Rough figures, taken from calculations and perturbed at random

* bixbyite Y2O3, nitrogen incorporated on the oxygen sublattice neighboring fluorine incorporated on the oxygen sublattice (N_O–F_O): approximate HSE binding energy (positive if they attract) (F_O(-1) + N_O(-1) → F_O–N_O(-2)) 0.05 eV
* InGaZnO4 [P2/m], tungsten incorporated on the indium sublattice neighboring hafnium incorporated on the indium sublattice (W_In–Hf_In), an ordered alloy: approximate HSE binding energy (positive if they attract) (Hf_In(+1) + W_In(+1) → Hf_In–W_In(+2)) -0.02 eV
* θ-Al2O3 [C2/m], hydrogen in an interstitial position neighboring hafnium incorporated on the aluminum sublattice (H_i–Hf_Al): approximate HSE binding energy (positive if they attract) (Hf_Al(+1) + H_i(+1) → Hf_Al–H_i(+2)) -0.7 eV
* diamond cubic Si [Fd-3m], In on Si's site next to Te on Si's site: approximate HSE binding energy (positive if they attract) (In_Si(-1) + Te_Si(+2) → In_Si–Te_Si(+1)) 1.27 eV
* cubic BAs, silicon incorporated on the boron sublattice neighboring an arsenic-on-boron antisite defect (Si_B–As_B): approximate HSE binding energy (positive if they attract) (As_B(0) + Si_B(+1) + 2 e⁻ → As_B–Si_B(-1)) 0.41 eV
* 4H-SiC [P63mc], P on Si's site next to interstitial O: approximate HSE binding energy (positive if they attract) (P_Si(+1) + O_i(0) → P_Si–O_i(+1)) 0.32 eV
* zinc blende Si0.5Ge0.5, hydrogen in an interstitial position neighboring boron incorporated on the germanium sublattice (H_i–B_Ge), an ordered alloy: approximate HSE binding energy (positive if they attract) (Fermi level at the valence band's top) 0.61 eV
* ferroelectric orthorhombic HfO2, titanium incorporated on the hafnium sublattice neighboring nitrogen incorporated on the oxygen sublattice (Ti_Hf–N_O): approximate HSE binding energy (positive if they attract) (between neutral defects) 0.35 eV
* wurtzite GaN [P63mc], As on N's site next to Zn on Ga's site: approximate HSE (remark: As_N–Zn_Ga can rearrange into a lower defect) binding energy (positive if they attract) (Fermi level at mid-gap) 0.13 eV
* AlN, scandium incorporated on the aluminum sublattice neighboring lithium incorporated on the aluminum sublattice (Sc_Al–Li_Al): approximate HSE binding energy (positive if they attract) (Li_Al(-2) + Sc_Al(0) → Li_Al–Sc_Al(-2)) -0.01 eV
* β-Ga2O3 [C2/m], Si on Ga's site next to Ti on Ga's site: approximate HSE binding energy (positive if they attract) (Fermi level at the host's own trapped hole's level) -0.57 eV
* rhombohedral LaAlO3 [R-3c], F on O's site next to interstitial H: approximate HSE binding energy (positive if they attract) (F_O(+1) + H_i(-1) → F_O–H_i(0)) 0.86 eV
* hexagonal BN, hydrogen in an interstitial position neighboring carbon incorporated on the nitrogen sublattice (H_i–C_N): approximate HSE binding energy (positive if they attract) (Fermi level at the valence band's top) 0.47 eV
* rutile GeO2, aluminum incorporated on the germanium sublattice neighboring aluminum incorporated on the germanium sublattice (Al_Ge–Al_Ge): approximate HSE binding energy (positive if they attract) (Al_Ge(-1) + Al_Ge(0) → Al_Ge–Al_Ge(-1)) 0.01 eV
* ZnO, sulfur incorporated on the oxygen sublattice neighboring silver incorporated on the zinc sublattice (S_O–Ag_Zn): approximate HSE (remark: Ag_Zn–S_O(+5) can rearrange into a lower defect; Ag_Zn–S_O(+5) has rearranged away from the named sites; the host may rearrange around Ag_Zn–S_O(+5); Ag_Zn–S_O(+5) may not be converged; the host may rearrange around S_O(+2)) binding energy (positive if they attract) (Ag_Zn(+1) + S_O(+2) + 2 h⁺ → Ag_Zn–S_O(+5)) 3.57 eV
* HfZrO4 [Pc], Y on Zr's site next to interstitial H, an ordered alloy: approximate HSE binding energy (positive if they attract) (Y_Zr(-1) + H_i(+1) → Y_Zr–H_i(0)) 0.5 eV
* anatase TiO2, nitrogen incorporated on the oxygen sublattice neighboring aluminum incorporated on the titanium sublattice (N_O–Al_Ti): approximate HSE (remark: Al_Ti–N_O(+6) may not be converged; the host may rearrange around N_O(+7); N_O(+7) may not be converged) binding energy (positive if they attract) (Al_Ti(-1) + N_O(+7) → Al_Ti–N_O(+6)) 1.55 eV
* ZrSiO4 [I41/amd], oxygen monovacancy neighboring phosphorus incorporated on the silicon sublattice (V_O–P_Si): approximate HSE (remark: some electrons of P_Si(-3) may be the host's own) binding energy (positive if they attract) (Fermi level at the host's own trapped electron's level) 1.57 eV
* baddeleyite (ZrO2), fluorine incorporated on the oxygen sublattice neighboring calcium incorporated on the zirconium sublattice (F_O–Ca_Zr): approximate HSE (remark: the host may rearrange around Ca_Zr–F_O(+1); the host may rearrange around Ca_Zr(0)) binding energy (positive if they attract) (Ca_Zr(0) + F_O(+1) → Ca_Zr–F_O(+1)) 0.69 eV
* α-CaF2, calcium divacancy (V_Ca–V_Ca): approximate HSE (remark: the host may rearrange around v_Ca–v_Ca(0); the host may rearrange around v_Ca(0)) binding energy (positive if they attract) (v_Ca(0) + v_Ca(0) → v_Ca–v_Ca(0)) 1.18 eV
* Ge, phosphorus substitutional neighboring a carbon substitutional (P_Ge–C_Ge): approximate HSE binding energy (positive if they attract) (between neutral defects) -0.2 eV
* AlAs, aluminum monovacancy neighboring oxygen incorporated on the arsenic sublattice (V_Al–O_As): approximate HSE (remark: v_Al can rearrange into a lower defect) binding energy (positive if they attract) (O_As(+1) + v_Al(0) → O_As–v_Al(+1)) 1.34 eV
* GaAs, gallium monovacancy neighboring an arsenic-on-gallium antisite defect (V_Ga–As_Ga): approximate HSE (remark: As_Ga–v_Ga can rearrange into a lower defect; v_Ga can rearrange into a lower defect) binding energy (positive if they attract) (As_Ga(+1) + v_Ga(-3) → As_Ga–v_Ga(-2)) 1.15 eV
* 2H-MoS2 [P63/mmc], F on S's site next to interstitial H: approximate HSE binding energy (positive if they attract) (Fermi level at mid-gap) 0.81 eV